ML-r2SCAN+rVV10 predicts that I41/amd yttrium disilicide (001) on F-43m yttrium platinum antimonide (110) (remark: this method failed a lab check) has a W_sep of 1.84 J/m². ML-r2SCAN+rVV10 predicts that R3m indium monoselenide (0001) on P63/mmc ruthenium(10-10) (remark: this method failed a lab check) has a W_sep of 1.68 J/m². ML-r2SCAN gives the (001) surface of Cu5As2O10 (No. 14) a ΔE_NH3* (r2SCAN) of -1.20 eV. ML-HSE06 + SOC predicts that In0.0625Ga0.9375As/Al0.9375Ga0.0625As on ZnTe(001) (remark: this method failed a lab check) has a band offset CBM(Al0.9375Ga0.0625As) − CBM(In0.0625Ga0.9375As) of 0.58 eV. ML-r2SCAN gives the (332) surface of TcC3O3Cl (I-43m) an ionization potential (IP) of 6.98 eV. ML-r2SCAN+rVV10 with HSE06 band edges gives Ag(111) on PbWO4(001) (scheelite structure) a Schottky barrier Φn of 1.20 eV. ML-r2SCAN gives ordered Na0.75Li0.25MnO4 (No. 4) (remark: without LO-TO splitting) a highest-frequency Γ mode without LO–TO splitting of 1089 cm^-1. ML-r2SCAN+rVV10 with HSE06 band edges gives the tantalum nitride (110)/1L WSSe (S side down) contact (remark: this method failed a lab check) a Schottky barrier Φn of 0.46 eV. ML-r2SCAN gives Na2ZnGeTe4 (No. 82) a predicted VBM–CBM gap of 1.27 eV. ML-r2SCAN with HSE06 band edges predicts that the YPt3/CdZnTe2(110) interface (remark: this method failed a lab check) has a Schottky barrier Φn of 0.52 eV. ML-r2SCAN+rVV10 predicts that Rb2CdP2O6 (No. 14) has a hole mass of 2.82 m_e. ML-r2SCAN gives amorphous SiTaSrOx (Si:Ta:Sr = 60:28:12) (remark: a learned potential made the glass) a predicted electronic gap counting tail states of 3.97 eV. ML-r2SCAN gives the (0001) surface of La2V3Si4B6 (No. 166) a vacuum work function of 2.85 eV. ML-r2SCAN+rVV10 gives the (001) surface of BiTe (P4/nmm) a surface energy σ of 0.20 J/m². ML-r2SCAN+rVV10 with HSE06 band edges gives a selenium-on-indium antisite defect in ZnIn2Se4 (zinc indium selenide) (No. 70) (remark: further charges may be stable) an acceptor level (0/1-) above Ev of 1.16 eV. ML-r2SCAN+rVV10 with HSE06 band edges gives the P-62m palladium silicide (0001)/Pm-3m cesium lead chloride (100) interface (remark: this method failed a lab check) a Schottky barrier Φn of 0.86 eV. ML-r2SCAN gives the (105) surface of Ni2IrAu (No. 123) a vacuum work function of 5.11 eV. ML-r2SCAN predicts that the (01-18) surface of Tl2In17 (R-3m) has a vacuum work function of 3.90 eV. ML-r2SCAN+rVV10 gives VHfTe2 (No. 64) a bulk modulus B of 44.0 GPa. ML-r2SCAN+rVV10 predicts that amorphous TaTiPbOx (Ta:Ti:Pb = 82:11:7) (remark: a learned potential made the glass) has a ρ of 7.29 g cm⁻³. ML-r2SCAN+rVV10 predicts that P63/mmc thallium(10-11) on Pnma strontium carbonate (100) (remark: this method failed a lab check) has a W_sep of 0.39 J/m². ML-r2SCAN and HSE06 predicts that RhNbF8 (No. 14) has a static dielectric constant of 5.54. ML-r2SCAN+rVV10 predicts that the CuAsP2Se6 homobilayer (remark: this method failed a lab check) has a work of separation W_sep of 0.281 J/m². ML-r2SCAN gives a dilute Ca impurity in Pd (palladium) an impurity solution energy relative to its pure element of -1.88 eV.